orthorhombic CaScAsO (Pmc2_1)
functional: ML-r2SCAN meta-GGA
electron effective mass: 0.8 m0

orthorhombic Ca2MoO5 (Pna2_1), at 300 K
functional: ML-r2SCAN meta-GGA
kL (no isotope scattering): 2.6 W/m-K

tetragonal Sr3H2(H2) (P4/nmm)
functional: ML-r2SCAN meta-GGA
ε∞: 4.6

CaHf0.75Zr0.25O3/SrHfO3 on CaTiO3(001)
functional: an ML model of a dielectric-dependent hybrid+SOC
remark: this method failed a lab check
conduction band offset (SrHfO3 relative to CaZr0.25Hf0.75O3): -0.3 eV

Ga0.375In0.625As/Al0.5625In0.4375As on GaSb(110)
functional: ML-HSE06+SOC
remark: this method failed a lab check
conduction band offset (In0.4375Al0.5625As relative to In0.625Ga0.375As): 0.6 eV

tetragonal La3ZrPd12 (P4/mmm), (112) surface
functional: ML-r2SCAN meta-GGA
workfunction: 3.7 eV

Li2AgAu (Fm-3m), (110) surface
functional: ML-r2SCAN meta-GGA
workfunction: 3.6 eV

amorphous Si9.8Ta9.8Ge7Ti5.1O68.3
functional: ML-r²SCAN+rVV10
remark: a learned potential made the glass
mass density ρm: 4.5 g/cm3